Estimated by a model fitted to DFT

| formula | space group | system | functional | remark | result |
|---|---|---|---|---|---|
| θ-Al2O3 | - | La occupying one Al site next to a vacant O site | ML-HSE06 | - | binding energy (positive if they attract) (La_Al(0) + v_O(-1) → La_Al–v_O(-1)) 1.31 eV |
| crystalline InGaZnO4, with Ga and Zn ordered in rows | - | substitutional Li on the Ga site paired with Al at a site normally held by Ga at nearest-neighbour distance | ML-predicted HSE06 | shallow levels aren't counted | location of ε(-1/-2) above the valence band edge 1.14 eV |
| β-Ga2O3 | - | Mo at a Ga site next to interstitial Ni | ML-predicted HSE06 | - | binding energy (attraction positive) for Mo_Ga(+1) + Ni_i(+2) → Mo_Ga–Ni_i(+3) -0.8 eV |
| TiO2 | I41/amd | Zn on interstitial sites carrying total charge 0, anatase | ML-HSE06 | - | migration barrier 0.85 eV |